Estimates for ideal, clean interfaces

ML-r²SCAN+rVV10 predicts that LaRhO3 (001) (Pnma) covered by CaSnO3 (001) (Pnma) has an ideal work of separation (W_sep) of 3.3 J m⁻².
ML-r²SCAN+rVV10 predicts that Ba2ZnO3 (001) (C2/c) covered by Ba2SnO4 (001) (I4/mmm) has an ideal work of separation (W_sep) of 0.6 J m⁻².
ML-r²SCAN+rVV10 gives SrRuO3 (010) (Pnma) covered by Ti3InN (100) (Pm-3m) an ideal work of separation (W_sep) of 5.6 J m⁻².
ML-r²SCAN+rVV10 gives LiTa3O8 (110) (C2/c) covered by LuIr2 (110) (Fd-3m) (remark: this method failed a lab check: work of separation) an ideal work of separation (W_sep) of 2.2 J m⁻².
ML-r²SCAN+rVV10 gives NdBO3 (011) (Pnma) covered by TiO2 (100) (P4_2/mnm) an ideal work of separation (W_sep) of 1 J m⁻².
ML-r²SCAN+rVV10 predicts that Sr2Nb2O7 (010) (Cmc2_1) covered by PbZrO3 (001) (Pbam) has an ideal work of separation (W_sep) of 1.1 J m⁻².
ML-r²SCAN+rVV10 predicts that SrHfO3 (001) (Pnma) covered by BaMoO4 (001) (I4_1/a) has an ideal work of separation (W_sep) of 1.1 J m⁻².
ML-r²SCAN+rVV10 predicts that ZnSiO3 (100) (C2/c) covered by Ta2GaC (0001) (P6_3/mmc) (remark: this method failed a lab check: work of separation) has an ideal work of separation (W_sep) of 2.5 J m⁻².
ML-r²SCAN+rVV10 gives LaNbO4 (010) (C2/c) covered by AlGa3N4 (010) (Cm) [wurtzite (11-20)] an ideal work of separation (W_sep) of 1.9 J m⁻².
ML-r²SCAN+rVV10 predicts that Mn2Au (103) (I4/mmm) covered by Mo5Si3 (110) (I4/mcm) has an ideal work of separation (W_sep) of 3.2 J m⁻².
ML-r²SCAN+rVV10 gives MnBi (10-10) (P6_3/mmc) covered by PdCoO2 (01-12) (R-3m) an ideal work of separation (W_sep) of 1.8 J m⁻².
ML-r²SCAN+rVV10 predicts that Ba2TiO4 (001) (P2_1/c) covered by MoB2 (10-14) (R-3m) (remark: this method failed a lab check: work of separation) has an ideal work of separation (W_sep) of 1.4 J m⁻².
ML-r²SCAN+rVV10 predicts that Bi2Ir2O7 (111) (Fd-3m) covered by YH2 (111) (Fm-3m) has an ideal work of separation (W_sep) of 3.7 J m⁻².
ML-r²SCAN+rVV10 predicts that AlInP2 (100) (P-4m2) [zincblende (110)] covered by Au (111) (Fm-3m) (remark: this method failed a lab check: work of separation) has an ideal work of separation (W_sep) of 1.4 J m⁻².
ML-r²SCAN+rVV10 predicts that I-4 Cu2ZnSnS4(100) on Pm-3m TlBr(100) has an ideal work of separation (W_sep) of 0.3 J m⁻².
ML-r²SCAN+rVV10 predicts that ZnAl2Se4 (100) (I-4) covered by CaGeN2 (001) (I-42d) has an ideal work of separation (W_sep) of 1.5 J m⁻².
ML-r²SCAN+rVV10 predicts that Fd-3m LuRh2(100) on P63/mmc Ho(10-10) has an ideal work of separation (W_sep) of 3.9 J m⁻².
ML-r²SCAN+rVV10 gives BaPdS2 (010) (Cmcm) covered by InVO4 (010) (Cmcm) an ideal work of separation (W_sep) of 1.1 J m⁻².
ML-r²SCAN+rVV10 predicts that I41/amd Mo2N(001) on I41/amd WB(001) has an ideal work of separation (W_sep) of 4.4 J m⁻².
ML-r²SCAN+rVV10 gives P2O5 (100) (Pnma) covered by YAg (110) (Pm-3m) (remark: this method failed a lab check: work of separation) an ideal work of separation (W_sep) of 0.9 J m⁻².
ML-r²SCAN+rVV10 gives Cu2CdSiTe4 (001) (I-42m) covered by NdSF (001) (P4/nmm) an ideal work of separation (W_sep) of 0.4 J m⁻².
ML-r²SCAN+rVV10 predicts that Zr(0001) on RuO2(110) (rutile structure) (remark: this method has passed no lab check, and failed one on pairs that react) has a separation work of 6.3 J m⁻².
ML-r²SCAN+rVV10 predicts that Nb3Au (111) (Pm-3n) covered by Er (0001) (P6_3/mmc) has an ideal work of separation (W_sep) of 3.4 J m⁻².
ML-r²SCAN+rVV10 gives CsICl2 (10-11) (R-3m) covered by NbAu2 (10-10) (P6/mmm) (remark: this method failed a lab check: work of separation) an ideal work of separation (W_sep) of 2.6 J m⁻².
ML-r²SCAN+rVV10 predicts that AuI (001) (P4_2/ncm) covered by Ca4P2O (001) (I4/mmm) has an ideal work of separation (W_sep) of 0.4 J m⁻².
ML-r²SCAN+rVV10 gives Ti3AlN (110) (Pm-3m) covered by Pd3Sn (100) (Pm-3m) an ideal work of separation (W_sep) of 4.4 J m⁻².
ML-r²SCAN+rVV10 predicts that Cu2ZnGeS4 (001) (I-42m) covered by TiIr3 (110) (Pm-3m) (remark: this method failed a lab check: work of separation) has an ideal work of separation (W_sep) of 2.3 J m⁻².
ML-r²SCAN+rVV10 predicts that SrAl4O7 (100) (C2/c) covered by NdPt2 (111) (Fd-3m) (remark: this method failed a lab check: work of separation) has an ideal work of separation (W_sep) of 1.8 J m⁻².
ML-r²SCAN+rVV10 predicts that ZrSiS (001) (P4/nmm) covered by ZrN (100) (Fm-3m) has an ideal work of separation (W_sep) of 1.4 J m⁻².
ML-r²SCAN+rVV10 gives AlGaN2 (100) (Pmc2_1) [wurtzite (11-20)] covered by Ga2AsP (100) (P-4m2) [zincblende (110)] an ideal work of separation (W_sep) of 1.4 J m⁻².
ML-r²SCAN+rVV10 gives PbTiO3 (110) (Pm-3m) covered by YSi (010) (Cmcm) (remark: this method failed a lab check: work of separation) an ideal work of separation (W_sep) of 2 J m⁻².
ML-r²SCAN+rVV10 gives P-3m1 Sm2O2S(0001) on P-3m1 SrMg2As2(0001) an ideal work of separation (W_sep) of 0.9 J m⁻².